| Crystal | Space group | Functional | Electron band mass [m_0] |
|---|---|---|---|
| B₂BaFe₂S₇ | No. 155 | ML-r2SCAN+U | 9.0 |
| MgO₆TeZn | No. 163 | ML-r2SCAN+U | 0.42 |
| AgBr₂ClCs₂ | No. 36 | ML-r2SCAN+rVV10 | 0.44 |
| BrF₂K | No. 166 | ML-r²SCAN | 1.01 |
| Li₂O₆TaV | No. 146 | ML-r2SCAN+rVV10 | 2.8 |
| C₂₆H₃₀N₄S₄ | No. 2 | ML-r2SCAN+rVV10 | 4.6 |
| MgBe2CdS4 | Fdd2 | ML-r²SCAN | 0.39 |
| F₂Li₃MnO₂ | No. 65 | ML-r2SCAN+U | 3.8 |